Estimated by a model fitted to DFT

W(110) [Im3̄m]/Cu₁₅Si₄(110) [I4̄3d] interface | surrogate r²SCAN+rVV10 | work of separation (WoS) 4.3 J m-2
Fm-3m HfN(100) on P4/mmm TiAl(110) | surrogate r²SCAN+rVV10 | work of separation (WoS) 2.2 J m-2
ScAlO₃(001) [Pnma]/Sr₃SiO(100) [Pnma] interface | surrogate r²SCAN+rVV10 | work of separation (WoS) 1 J m-2
Co₂Si(001) [Pnma]/Sm₂O₂S(011̄1) [P3̄m1] interface | surrogate r²SCAN+rVV10 (remark: this method failed a lab check: work of separation) | work of separation (WoS) 1.3 J m-2
Hf(0001) [P6₃/mmc]/CaTe(100) [Fm3̄m] interface | surrogate r²SCAN+rVV10 (remark: this method failed a lab check: work of separation) | work of separation (WoS) 1.2 J m-2
CoSn₂(100) [I4/mcm]/Tm(101̄1) [P6₃/mmc] interface | surrogate r²SCAN+rVV10 | work of separation (WoS) 2.9 J m-2
Cs(110) [Im3̄m]/AlInN₂(110) [Pmc2₁] [wurtzite (10-10)] interface | surrogate r²SCAN+rVV10 (remark: this method failed a lab check: work of separation) | work of separation (WoS) 1 J m-2
Pt₃Si(111̄) [C2/m]/BaGeO₃(001) [P2₁2₁2₁] interface | surrogate r²SCAN+rVV10 (remark: this method failed a lab check: work of separation) | work of separation (WoS) 1.3 J m-2
CdSnAs₂(110) [I4̄2d]/ThSe₂(101) [Pnma] interface | surrogate r²SCAN+rVV10 | work of separation (WoS) 0.6 J m-2
Cu(001) on CaMoO4(001) (scheelite structure) | surrogate r²SCAN+rVV10 (remark: this method failed a lab check: a work of adhesion's change between two substrates) | interfacial cleavage energy 0.7 J m-2
interface between Pb(111) and LaScO₃(001) | surrogate r²SCAN+rVV10 (remark: this method failed a lab check: a work of adhesion's change between two substrates) | interfacial cleavage energy 0.6 J m-2
Cu₂CdGeSe₄(001) [I4̄2m]/Cu₃NbSe₄(100) [P4̄3m] interface | surrogate r²SCAN+rVV10 | work of separation (WoS) 0.7 J m-2
interface between Pd(001) and ReB₂(112̄0) | surrogate r²SCAN+rVV10 (remark: this method has passed no lab check, and failed one on pairs that react) | interfacial cleavage energy 4.7 J m-2
Au(110) [Fm3̄m]/ZrRh₃(110) [Pm3̄m] interface | surrogate r²SCAN+rVV10 | work of separation (WoS) 4.2 J m-2
CoGa(111) [Pm3̄m]/PtTe₂(0001) [P3̄m1] interface | surrogate r²SCAN+rVV10 | work of separation (WoS) 2.2 J m-2
TaS₂(0001) [P6₃/mmc]/Ir(111) [Fm3̄m] interface | surrogate r²SCAN+rVV10 | work of separation (WoS) 1.7 J m-2
TaN(112̄0) [P6̄m2]/B(112̄0) [R3̄m] interface | surrogate r²SCAN+rVV10 (remark: this method failed a lab check: work of separation) | work of separation (WoS) 3.4 J m-2
P63/mmc WSe2(0001) on Pnma BaH2(001) | surrogate r²SCAN+rVV10 | work of separation (WoS) 0.4 J m-2
interface between K(110) and PbWO₄(101) | surrogate r²SCAN+rVV10 (remark: this method failed a lab check: a work of adhesion's change between two substrates) | interfacial cleavage energy 0.8 J m-2
Pnnm In4Te3(010) on P-4m2 InGaSb2(001) [zincblende (100)] | surrogate r²SCAN+rVV10 | work of separation (WoS) 0.4 J m-2
Y₃Ge₄(001) [Cmcm]/TiGa₃(112) [I4/mmm] interface | surrogate r²SCAN+rVV10 | work of separation (WoS) 2.1 J m-2
PtGe₂(110) [Pnnm]/Al(110) [Fm3̄m] interface | surrogate r²SCAN+rVV10 | work of separation (WoS) 1.9 J m-2
SrPd₅(101̄0) [P6/mmm]/Ti₃InN(110) [Pm3̄m] interface | surrogate r²SCAN+rVV10 | work of separation (WoS) 5 J m-2
LaPb₃(110) [Pm3̄m]/Th₃N₄(0001) [R3̄m] interface | surrogate r²SCAN+rVV10 (remark: this method failed a lab check: work of separation) | work of separation (WoS) 1.2 J m-2